Estimates for ideal, clean interfaces

monoclinic CuAl (11-2)/orthorhombic CuTe (001) junction / surrogate r2SCAN+rVV10 / work of separation: 0.73 J/m²
cubic YB12 (111)/trigonal V6C5 (0001) junction / surrogate r2SCAN+rVV10 / work of separation: 5.64 J/m²
P63/mmc NbSe2(0001) on I4/mcm Ta2B(101) / surrogate r2SCAN+rVV10 / work of separation: 2.56 J/m²
tetragonal MnIr (112)/orthorhombic W2C (010) junction / surrogate r2SCAN+rVV10 / work of separation: 4.57 J/m²
monoclinic TaON (111)/cubic NaCl (100) junction / surrogate r2SCAN+rVV10 / work of separation: 0.44 J/m²
Fm-3m Cs2TeBr6(100) on Pm-3m PbTiO3(100) / surrogate r2SCAN+rVV10 / work of separation: 0.21 J/m²
CsCl-type TlCl (100)/tetragonal LaCuOS (001) junction / surrogate r2SCAN+rVV10 / work of separation: 0.81 J/m²
Cmcm CaPtO3(010) on R-3m Sr2NBr(10-14) / surrogate r2SCAN+rVV10 / work of separation: 2.26 J/m²
tetragonal CoPt (100)/tetragonal W2B (001) junction / surrogate r2SCAN+rVV10 / work of separation: 5.56 J/m²
Ccce AuSn4(010) on Pm-3m SrHg(110) / surrogate r2SCAN+rVV10 / work of separation: 1.33 J/m²
Pnma HfSi(210) on P43212 SiO2(001) / surrogate r2SCAN+rVV10 (remark: this method failed a lab check: work of separation) / work of separation: 2.29 J/m²
cubic SrTl (110)/cubic ZrOS (110) junction / surrogate r2SCAN+rVV10 (remark: this method failed a lab check: work of separation) / work of separation: 1.39 J/m²
hexagonal WC (10-10)/half-Heusler ZrCoBi (100) junction / surrogate r2SCAN+rVV10 (remark: this method failed a lab check: work of separation) / work of separation: 3.53 J/m²
Fd-3m Bi2Ir2O7(100) on P4/mmm CuAu(001) / surrogate r2SCAN+rVV10 / work of separation: 1.95 J/m²
fcc Au (110)/cubic TmAu (110) junction / surrogate r2SCAN+rVV10 / work of separation: 3.02 J/m²
cubic SrS (100)/antifluorite K2Te (111) junction / surrogate r2SCAN+rVV10 / work of separation: 0.24 J/m²
cubic V3Sn (110)/tetragonal Mo5Si3 (110) junction / surrogate r2SCAN+rVV10 / work of separation: 5.65 J/m²
Pm-3m Ca3SnO(100) on Fm-3m Mg2Si(110) / surrogate r2SCAN+rVV10 / work of separation: 0.96 J/m²
monoclinic MgV2O6 (001)/tetragonal FeF2 (001) junction / surrogate r2SCAN+rVV10 / work of separation: 0.81 J/m²
cubic Li3Sb (111)/rhombohedral Bi2Te3 (0001) junction / surrogate r2SCAN+rVV10 / work of separation: 0.62 J/m²
cubic ZrN (100)/rock-salt LaBi (100) junction / surrogate r2SCAN+rVV10 / work of separation: 1.28 J/m²
orthorhombic YBO3 (100)/cubic ScPtSb (110) junction / surrogate r2SCAN+rVV10 / work of separation: 1.65 J/m²
fcc Pt (100)/cubic Ta3Al2C (100) junction / surrogate r2SCAN+rVV10 / work of separation: 5.74 J/m²
Pm-3m NdCd(100) on Pnma MoO3(100) / surrogate r2SCAN+rVV10 (remark: this method failed a lab check: work of separation) / work of separation: 3.96 J/m²
hexagonal Ti (0001)/tetragonal ZnCN2 (100) junction / surrogate r2SCAN+rVV10 (remark: this method failed a lab check: work of separation) / work of separation: 2.55 J/m²
cubic LaSn3 (110)/cubic C (110) junction / surrogate r2SCAN+rVV10 (remark: this method failed a lab check: work of separation) / work of separation: 2.65 J/m²
hexagonal Mn5Ge3 (10-10)/cubic CoGa (110) junction / surrogate r2SCAN+rVV10 / work of separation: 2.93 J/m²
CsCl-type TlCl (110)/cubic SrO (100) junction / surrogate r2SCAN+rVV10 / work of separation: 0.61 J/m²
trigonal GeO2 (10-11)/rock-salt LuN (100) junction / surrogate r2SCAN+rVV10 / work of separation: 1.88 J/m²
L12 VIr3 (111)/hcp Os (10-10) junction / surrogate r2SCAN+rVV10 / work of separation: 5.62 J/m²
cubic LaSe (100)/rock-salt PaN (100) junction / surrogate r2SCAN+rVV10 / work of separation: 1.29 J/m²
tetragonal Ba2Nb5O9 (001)/tetragonal FePd (001) junction / surrogate r2SCAN+rVV10 / work of separation: 2.86 J/m²